# Approximate values from a learned model for real and hypothetical materials (not simulated directly)

Formula & Symmetry & System & Theory & Result \\
\hline
Al$_{2}$As$_{8}$Sr$_{9}$Te & No. 10 & carriers: holes & ML-HSE06 with spin-orbit coupling where it matters, averaged at 300 K, over all directions & ⟨m$_{h}$*⟩ (HSE06) 0.70 m₀ \\
ordered Sn$_{0.5}$Si$_{0.5}$AsO$_{4}$ & No. 12 & - & ML-r2SCAN & hole effective mass 2.31 m₀ \\
Ag4BaF6 & P4/mnc & - & ML-r2SCAN & hole effective mass 4.2 m₀ \\
FeNa$_{2}$O$_{4}$Rh & No. 13 & - & an ML model of a calculation of effective masses (r2SCAN on HSE06's structure, without spin-orbit coupling) & average hole effective mass 5.4 m₀ \\
K3ScUWSe9 & R3m & - & ML-r2SCAN+rVV10 & hole effective mass 0.94 m₀ \\
GaH$_{6}$K$_{3}$ & No. 36 & - & ML-r2SCAN & hole effective mass 2.95 m₀ \\
monoclinic Ba2ZnUS6 & C2 & - & ML-r2SCAN+rVV10 & hole effective mass 1.54 m₀ \\
BiLaNa$_{2}$O$_{12}$Ti$_{4}$ & No. 5 & - & ML-r2SCAN+U & hole effective mass 2.56 m₀ \\
Cl$_{4}$KOTa & No. 5 & - & ML-r2SCAN+rVV10 & hole effective mass 3.16 m₀ \\
CuGdO$_{8}$W$_{2}$ & No. 186 & - & ML-r2SCAN & hole effective mass 10.1 m₀ \\
ScPS & Pnma & - & an ML model of a calculation of effective masses (r2SCAN on HSE06's structure, without spin-orbit coupling) & average hole effective mass 0.63 m₀ \\
silicon tetrafluoride & No. 43 & - & ML-r2SCAN & hole effective mass 14.8 m₀ \\
C3H10NCl & P21/m & - & ML-r2SCAN+rVV10 & hole effective mass 6.0 m₀ \\
ClF$_{2}$Ho & No. 62 & - & ML-r2SCAN+rVV10, averaged at 300 K & average hole effective mass 2.14 m₀ \\
As$_{2}$B$_{16}$BeH$_{16}$O$_{3}$ & No. 2 & - & ML-r2SCAN+rVV10 & hole effective mass 9.6 m₀ \\
AsGeSi & No. 63 & - & ML-r2SCAN & hole effective mass 0.297 m₀ \\
CsNdHgTe3 & Cmcm & - & ML-r2SCAN+rVV10 & hole effective mass 0.47 m₀ \\
CuLi$_{2}$O$_{12}$V$_{4}$ & No. 186 & - & ML-r2SCAN & hole effective mass 13.0 m₀ \\
K3RbTbH7 & P-1 & - & ML-r2SCAN & hole effective mass 3.5 m₀ \\
AgIrSb$_{2}$Ti$_{2}$ & No. 6 & - & ML-r2SCAN & hole effective mass 1.19 m₀ \\
Ge7H9CoNO7 & P-1 & - & ML-r2SCAN+U+rVV10 & hole effective mass 6.4 m₀ \\
As$_{4}$Bi$_{2}$BrLi$_{3}$O$_{10}$ & No. 2 & - & ML-r2SCAN+rVV10 & hole effective mass 3.13 m₀ \\
Cl$_{6}$Cs$_{2}$O$_{9}$ReV$_{3}$ & No. 62 & - & ML-r2SCAN+rVV10 & hole effective mass 9.1 m₀ \\
CoSnTeSO6 & P-1 & - & ML-r2SCAN & hole effective mass 4.9 m₀ \\
F$_{8}$PdTl$_{2}$ & No. 12 & - & ML-r2SCAN+rVV10 & hole effective mass 4.2 m₀ \\
HIRb$_{2}$Se & No. 11 & - & ML-r2SCAN+rVV10 & hole effective mass 3.4 m₀ \\
Mg$_{2}$S$_{8}$Sn$_{3}$ & No. 12 & - & ML-r2SCAN+rVV10 & hole effective mass 1.29 m₀ \\
Sr2CaH6 & P-62m & - & ML-r2SCAN & hole effective mass 0.96 m₀ \\
K2AlP2S7 & I41/amd & - & ML-r2SCAN+rVV10 & hole effective mass 3.22 m₀ \\
HeIKO$_{8}$Si$_{2}$ & No. 81 & - & ML-r2SCAN & hole effective mass 14.5 m₀ \\
orthorhombic Rb2LiSrCl5 & Cmc2_1 & - & ML-r2SCAN+rVV10 & hole effective mass 6.5 m₀ \\
Ca6In2Cu3SiSe10 & P-1 & - & ML-r2SCAN+rVV10 & hole effective mass 1.65 m₀ \\